Task: estimate the ML-r²SCAN result for K₂Nb₃SbO₁₁ (No. 1).
Answer: net magnetization 0.000 Bohr magnetons per atom